The following values are all machine-learning estimates of the named functional's results, rather than calculations or measurements. Some random noise has been added.

ML-estimated r²SCAN+rVV10 relaxed film-substrate work of separation for the W(110)/Si-terminated CoSi(111) (FeSi type) stack with an amount of carbon equivalent to 0.86 ML between the layers (remark: this method has passed no lab check, and failed one on pairs that react): 3.2 J m-2.
The predicted dopant segregation energy (positive if the dopant prefers the semiconductor interior to every interface site) for iron at an interstitial site at the boundary between Si(111) and a film of VGe<sub>2</sub> (remark: an idealized interface), using ML-estimated r²SCAN, is about -1.89 eV.
Density functional theory with ML-estimated r²SCAN puts the interfacial segregation energy for one nitrogen atom in place of a host Ge atom at the boundary between Ge(100) and a film of La (remark: an idealized interface) at -5.03 eV.
For a system consisting of SiO<sub>2</sub>(101) (α-cristobalite structure) covered first with 0.85 ML of boron and then with Cu(001) (remark: not checked against measurements), the ML-estimated r²SCAN relaxed separation energy per unit area is 0.19 J m-2.
Q: What is the ML-estimated HSE E$_b$ for neutral defects (energy released on pairing) for the Nb$_\text{Si}$–Ga$_\text{Si}$ complex in Si-I? A: 1.15 eV.
For the bulk-to-interface transfer energy (dopant energy at the best interface site minus that in the semiconductor) for a single boron atom replacing Si at the junction of VGe<sub>2</sub> and Si(110) (remark: an idealized interface), the ML-estimated r²SCAN value is about -0.8 eV.
Next is a single tin atom replacing Ge at the buried interface of SrSi (relaxed from COD 1538529)-covered Ge(100) (remark: an idealized interface), where ML-estimated r²SCAN puts the minimum segregation energy (interface minus semiconductor interior, at the most favourable site) at about -0.4 eV.
The predicted binding energy (positive if they attract) (between neutral defects) for a Bi–Hf defect pair (Bi_{Ge}–Hf_{Si}) in zinc-blende SiGe (ordered mixed crystal), using ML-estimated HSE, is 1.4 eV.
Applied to the complex formed by interstitial Li and a Mo interstitial in 2H-MoS2 (P6_3/mmc, no. 194), ML-estimated HSE gives the pair binding energy (neutral pair from neutral constituents, positive if bound) as about 0.50 eV.
The ML-estimated HSE value of the association energy (energy released on pairing, with all species neutral) for an added nickel atom on top of the layer and magnesium on the W sublattice on neighbouring sites in 1L WSe<sub>2</sub> is 2.3 eV.
Within ML-estimated r²SCAN+rVV10, the separation energy per unit area (after relaxation, impurity kept on the side that minimizes the energy) for AgMg(110) bonded to TiSi-terminated Ti<sub>5</sub>Si<sub>3</sub>(10-11) (Mn5Si3 type) with an amount of nitrogen equivalent to 0.44 ML in between (remark: this method has passed no lab check, and failed one on pairs that react) comes to 2.02 J m-2.
The ML-estimated HSE binding energy (positive if they attract) (between neutral defects) for a boron atom occupying a cadmium lattice site paired with a beryllium atom occupying a cadmium lattice site in cubic cadmium telluride is 0.1 eV.
As for interstitial tantalum adjacent to strontium on the molybdenum site in 2H-MoS$_{2}$ (#194), the pair binding energy for neutral pair from neutral constituents (isolated defects minus complex) with ML-estimated HSE comes out at 2.1 eV.
In ML-estimated r²SCAN, the dopant segregation energy (positive if the dopant prefers the semiconductor interior to every interface site) associated with a substitutional aluminum atom at the boundary between Si(110) and a film of MoNi<sub>3</sub> (remark: an idealized interface) is -1.1 eV.
